# Values estimated by a neural network for real and hypothetical materials (not simulated directly)

Crystal  Symmetry  System  Functional  Remark  Result
Sc5Si2Ni2Sn10Pt6  Cmce  -  ML-r2SCAN meta-GGA  -  B_0 118 GPa
Cd5Te4Se  R3m  (11-20) surface  ML-r2SCAN+rVV10  -  IP 5.6 eV
Te17Si9.3Hf7O66.7 glass  -  -  ML-r2SCAN with HSE06's shift  a learned potential made the glass; this method failed a lab check  estimated band gap energy by the Tauc method 3.9 eV
film of SrSi3 on a-Al2O3  -  -  ML-r2SCAN meta-GGA  a learned potential made the glass  unrelaxed W_sep 1.5 J m⁻²
Si-terminated La2SiO5 (010) covered by Ag (111)  -  -  ML-r2SCAN+rVV10 with HSE06 band edges  -  Schottky barrier height for electrons 2.4 eV
LiAuY2Te4  Pnn2  temperature: 300  ML-r2SCAN+rVV10  -  isotopically pure average lattice thermal conductivity at 300 K (r2SCAN, BTE) 0.7 W/(m K)
ZnIn2O4  Fd-3m  interstitial hydrogen atom (H_i)  ML-DD-RSH-CAM  further charges may be stable  donor level (0/+) above E_v 4.2 eV
V3Se2  P21/m  -  ML-r2SCAN meta-GGA  -  unscreened plasma frequency 1.2 eV